Task: estimate the ML-r2SCAN result for glassy 62.6SiO2-19.6La2O3-14.7TiO2-3.1Y2O3 (mol%) (remark: a learned potential made the glass).
Answer: predicted gap with tail states 3.6 eV

Task: estimate the ML-r2SCAN result for glassy Si0.56Ti0.3La0.14O1.241N0.459 (remark: a learned potential made the glass).
Answer: predicted gap with tail states 2.2 eV

Task: estimate the ML-HSE06 result for amorphous Si79Ta21 oxynitride with 30% N (remark: a learned potential made the glass).
Answer: predicted gap with tail states 3.4 eV

Q: What does ML-r2SCAN give for glassy 55Al2O3-23.3SiO2-21.7MgO (mol%) (remark: a learned potential made the glass)?
A: The predicted gap with tail states is 4.1 eV.

Task: estimate the ML-HSE06 result for amorphous Sb25Si7Te58S10 (remark: a learned potential made the glass).
Answer: predicted gap without tail states 1.4 eV

Q: What does ML-r2SCAN give for glassy 49.5Al2O3-22.4Y2O3-15La2O3-13.1SiO2 (mol%) (remark: a learned potential made the glass)?
A: The predicted gap with tail states is 4.3 eV.

Task: estimate the ML-r2SCAN result for amorphous Mg49Al34Si9Ti8 oxide (remark: a learned potential made the glass).
Answer: predicted gap with tail states 3.5 eV

Task: estimate the ML-HSE06 result for amorphous Ge16Y16S42As26 (remark: a learned potential made the glass).
Answer: predicted gap without tail states 2.5 eV

Q: What does ML-r2SCAN give for amorphous As78Ti22 oxynitride with 10% N (remark: a learned potential made the glass)?
A: The predicted gap with tail states is 2.4 eV.

Q: What does ML-HSE06 give for glassy Ga24Si10As66 (remark: a learned potential made the glass)?
A: The predicted gap without tail states is 2.0 eV.

Task: estimate the ML-HSE06 result for glassy 94.7SiO2-2.6Ta2O5-2.6Y2O3 (mol%) (remark: a learned potential made the glass).
Answer: predicted gap with tail states 5.9 eV

Task: estimate the ML-r2SCAN result for glassy Si0.65Ti0.28Mg0.07O0.965N0.643 (remark: a learned potential made the glass).
Answer: predicted gap with tail states 1.9 eV

Q: What does ML-r2SCAN give for amorphous As55Al45 oxide (remark: a learned potential made the glass)?
A: The predicted gap with tail states is 3.6 eV.

Task: estimate the ML-r2SCAN result for glassy 66.3SiO2-23.2MgO-6.1Ta2O5-4.4Sc2O3 (mol%) (remark: a learned potential made the glass).
Answer: predicted gap with tail states 4.1 eV

Task: estimate the ML-HSE06 result for glassy S37Se39Sb24 (remark: a learned potential made the glass).
Answer: predicted gap without tail states 1.6 eV

Task: estimate the ML-HSE06 result for glassy Si16Sb5Se68Te11 (remark: a learned potential made the glass).
Answer: predicted gap without tail states 2.1 eV